Estimated by a model fitted to DFT

Task: estimate the estimated r²SCAN+rVV10 result for rock-salt NdTe(100) with a B2 PrMg(100) overlayer.
Answer: work of separation 1.32 J/m²

Task: estimate the estimated r²SCAN+rVV10 result for tetragonal Pd₄S(100) with an α2-Ti₃Al(202̄1) overlayer.
Answer: work of separation 5.04 J/m²

Task: estimate the estimated r²SCAN+rVV10 result for trigonal MgBr₂(0001) with a bcc Cr(100) overlayer (remark: this method failed a lab check: work of separation).
Answer: work of separation 0.2 J/m²

Q: What does estimated r²SCAN+rVV10 give for cubic Rb₃AuO(100) with a tetragonal MoO₂(001) overlayer (remark: this method failed a lab check: work of separation)?
A: The work of separation is 1 J/m².

Q: What does estimated r²SCAN+rVV10 give for cubic Rb₂O(111) with a rhombohedral RbHoSe₂(101̄4) overlayer?
A: The work of separation is 0.44 J/m².

Q: What does estimated r²SCAN+rVV10 give for cubic ZnS(100) with a cubic TbHg(100) overlayer (remark: this method failed a lab check: work of separation)?
A: The work of separation is 2.8 J/m².

Q: What does estimated r²SCAN+rVV10 give for tetragonal Cu₂CdSiTe₄(001) with a defect chalcopyrite ZnAl₂Te₄(100) overlayer?
A: The work of separation is 0.31 J/m².

Q: What does estimated r²SCAN+rVV10 give for Fm-3m VN(100) on Cmcm CaAg(001)?
A: The work of separation is 1.37 J/m².

Task: estimate the estimated r²SCAN+rVV10 result for cubic NaBr(110) with a rutile IrO₂(101) overlayer (remark: this method failed a lab check: work of separation).
Answer: work of separation 0.78 J/m²

Task: estimate the estimated r²SCAN+rVV10 result for cubic Na₂S(111) with a cubic MgAg(110) overlayer (remark: this method failed a lab check: work of separation).
Answer: work of separation 0.41 J/m²

Task: estimate the estimated r²SCAN+rVV10 result for Pnma GeSe(100) on F-43m CdTe(110).
Answer: work of separation 0.26 J/m²

Q: What does estimated r²SCAN+rVV10 give for CsCl-type TbZn(100) with a bcc K(100) overlayer?
A: The work of separation is 0.77 J/m².

Q: What does estimated r²SCAN+rVV10 give for orthorhombic Al₄CO₄(110) with a fcc Ac(111) overlayer (remark: this method failed a lab check: work of separation)?
A: The work of separation is 1.52 J/m².

Task: estimate the estimated r²SCAN+rVV10 result for CaFe2O4-type SrY₂O₄(100) with a hexagonal Mg(0001) overlayer (remark: this method failed a lab check: work of separation).
Answer: work of separation 0.63 J/m²

Q: What does estimated r²SCAN+rVV10 give for P63/mmc TiSe(10-10) on Pnnm Pd2B(010)?
A: The work of separation is 1.37 J/m².

Q: What does estimated r²SCAN+rVV10 give for cubic BAs(110) with a cubic NaBr(110) overlayer?
A: The work of separation is 0.27 J/m².

Task: estimate the estimated r²SCAN+rVV10 result for cubic AgCl(110) with a rhombohedral Ni₃S₂(101̄1) overlayer (remark: this method failed a lab check: work of separation).
Answer: work of separation 0.91 J/m²

Task: estimate the estimated r²SCAN+rVV10 result for I4/mcm CoSn2(110) on Fd-3m YRh2(111).
Answer: work of separation 3.8 J/m²

Q: What does estimated r²SCAN+rVV10 give for cubic SrHg(100) with a tetragonal Y₂BiO₂(001) overlayer?
A: The work of separation is 2.47 J/m².

Task: estimate the estimated r²SCAN+rVV10 result for cubic NbRuSb(100) with a tetragonal SrTiN₂(001) overlayer.
Answer: work of separation 1.21 J/m²

Task: estimate the estimated r²SCAN+rVV10 result for the Nb₂O₅(111)–In(101) interface (remark: this method failed a lab check: a work of adhesion's change between two substrates).
Answer: work of separation 0.53 J/m²

Task: estimate the estimated r²SCAN+rVV10 result for hexagonal ZrB₂(0001) with a CsCl-type TbZn(111) overlayer.
Answer: work of separation 3.9 J/m²

Q: What does estimated r²SCAN+rVV10 give for tetragonal MoO₂(100) with an orthorhombic Cu₂GeTe₃(101) overlayer?
A: The work of separation is 0.63 J/m².

Q: What does estimated r²SCAN+rVV10 give for the NbSi₂(112̄1)–CoAl(110) interface (remark: this method has passed no lab check, and failed one on pairs that react)?
A: The work of separation is 3.63 J/m².

Task: estimate the estimated r²SCAN+rVV10 result for C2/m CuAl(001) on Fm-3m Rb2O(110) (remark: this method failed a lab check: work of separation).
Answer: work of separation 1.33 J/m²

Task: estimate the estimated r²SCAN+rVV10 result for P63/mmc Zr2InN(0001) on Pnnm PtGe2(010).
Answer: work of separation 3.63 J/m²

Task: estimate the estimated r²SCAN+rVV10 result for rhombohedral YOF(0001) with a tetragonal HfH₂(112) overlayer (remark: this method failed a lab check: work of separation).
Answer: work of separation 1.2 J/m²

Task: estimate the estimated r²SCAN+rVV10 result for MoSi2-type TaNi₂(112) with a cubic HfRu(110) overlayer.
Answer: work of separation 4.42 J/m²

Task: estimate the estimated r²SCAN+rVV10 result for cubic LaRh₂(110) with a tetragonal Zr₃Ge(100) overlayer.
Answer: work of separation 3.88 J/m²

Task: estimate the estimated r²SCAN+rVV10 result for orthorhombic Ca₂Sn(100) with a hexagonal Zr(101̄0) overlayer (remark: this method failed a lab check: work of separation).
Answer: work of separation 1.92 J/m²

Task: estimate the estimated r²SCAN+rVV10 result for cubic TaN(100) with a trigonal Ta₂C(0001) overlayer.
Answer: work of separation 3.76 J/m²

Q: What does estimated r²SCAN+rVV10 give for tetragonal Mn₂Au(001) with a γ′-Cu₃Al(100) overlayer?
A: The work of separation is 2.68 J/m².